Values estimated by a neural network for materials that may not exist (not simulated directly).

Na2ZrO3 [Imma], temp. 300 K
functional: ML-r2SCAN
thermal-conductivity-weighted median phonon lifetime: 7.4 ps